Estimated by a model fitted to DFT

hexagonal SrAg5(11-21)/hexagonal Nb3S4(10-10) junction
functional: estimated r2SCAN+rVV10
W_sep: 1.4 J m-2

cubic LaH2(111)/tetragonal Ca4As2O(101) junction
functional: estimated r2SCAN+rVV10
remark: this method failed a lab check: work of separation
W_sep: 1 J m-2

tetragonal Sn(101)/rhombohedral NiBr2(0001) junction
functional: estimated r2SCAN+rVV10
remark: this method failed a lab check: work of separation
W_sep: 0.3 J m-2

P42/mmc PtS(110) on Pna21 ZnSiN2(100)
functional: estimated r2SCAN+rVV10
W_sep: 2 J m-2

monoclinic Pt5Se4(001)/fcc Ni(110) junction
functional: estimated r2SCAN+rVV10
W_sep: 2.3 J m-2

tetragonal Ta3B2(100)/C15 HfMo2(111) junction
functional: estimated r2SCAN+rVV10
W_sep: 5.3 J m-2

cubic Ca3SnO(110)/tetragonal AlInP2(100) [zincblende (110)] junction
functional: estimated r2SCAN+rVV10
W_sep: 1.1 J m-2

vacancy-ordered double perovskite Cs2ZrCl6(111)/hexagonal CaAgAs(10-10) junction
functional: estimated r2SCAN+rVV10
W_sep: 0.4 J m-2

P-62m TaN(10-11) on P63/mmc MoSe2(0001)
functional: estimated r2SCAN+rVV10
remark: this method failed a lab check: work of separation
W_sep: 0.6 J m-2

tetragonal TaP(001)/orthorhombic HfSi(001) junction
functional: estimated r2SCAN+rVV10
W_sep: 4.1 J m-2

Fm-3m TiN(100) on Pm-3m LaZn(100)
functional: estimated r2SCAN+rVV10
W_sep: 1.7 J m-2

Pnma Nb2C(011) on P63/mmc Zr(0001)
functional: estimated r2SCAN+rVV10
W_sep: 3.8 J m-2